| Compound | Space group | Case | Theory | Remark | Valence band maximum below the vacuum level [eV] |
|---|---|---|---|---|---|
| Cr$_2$Ag$_2$BiO$_4$F$_9$(11$\bar{1}$) slab | No. 12 | from the bulk band edges | ML-HSE | - | 7.9 |
| BaGeO$_3$(110) slab | No. 221 | from the bulk band edges | ML-HSE | - | 7.4 |
| LiCu$_2$VS$_4$(131) slab | No. 40 | from the bulk band edges | ML-HSE | - | 5.9 |
| Fe$_2$MgO$_4$(31$\bar{2}$) slab | No. 12 | from the bulk band edges | ML-r²SCAN | - | 6.2 |
| PrEuO$_3$(121) slab | No. 62 | from the bulk band edges | ML-HSE | 4f levels left out | 6.3 |
| C$_4$H$_{11}$ClSi(010) slab | No. 33 | from the bulk band edges | ML-r2SCAN+rVV10 | - | 6.3 |
| Sr$_2$Ni(GaO$_3$)$_2$(20$\bar{1}$) slab | No. 12 | from the bulk band edges | ML-HSE | - | 6.2 |
| ordered InBr$_{0.5}$Cl$_{0.5}$(010) slab | No. 26 | from the bulk band edges | ML-r2SCAN+rVV10 | - | 4.6 |
| PuS$_2$(211) slab | No. 227 | from the bulk band edges | ML-HSE | - | 6.2 |
| Ca$_2$GeP$_2$O$_7$(001) slab | No. 113 | from the bulk band edges | ML-r²SCAN | - | 5.3 |
| Li$_2$MgGeS$_4$(101) slab | No. 31 | from the bulk band edges | ML-r²SCAN | - | 6.2 |
| K$_3$SbSe$_3$(100) slab | No. 198 | from the bulk band edges | ML-r2SCAN+rVV10 | - | 4.3 |
| Sr3Ga3PSi2O14 | P321 | (10-10) surface, from the bulk band edges | ML-r²SCAN | - | 7.3 |
| Sr$_7$Sb$_2$O$_{12}$(02$\bar{2}$1) slab | No. 155 | from the bulk band edges | ML-r2SCAN+U | - | 4.5 |
| HfOS(210) slab | No. 198 | from the bulk band edges | ML-HSE | - | 7.2 |
| Cs$_3$Rb$_2$NpO$_6$(001) slab | No. 12 | from the bulk band edges | ML-r²SCAN | - | 2.3 |